Approximate values from a learned model for materials that may not exist (not first-principles results).

[ML-r2SCAN] SeHfB2N4 (space group I-4), temperature: 300: average LTC at 300 K excluding isotope scattering, from r2SCAN Boltzmann transport calculations = 17.7 W/(m K)
[ML-r2SCAN] non-crystalline Mg–Al–Ti–O (24.7 at.% Mg, 15.5 at.% Al, 4 at.% Ti and 55.8 at.% O) (remark: a learned potential made the glass): ΔE_f = -2.97 eV/atom